Estimates for ideal, clean interfaces

a film of ZnGeP₂(100) (I4̄2d) on ZnGa₂S₄(100) (I4̄) was studied in ML-estimated r2SCAN+rVV10, where its ideal work of separation equals 1.67 J/m^2.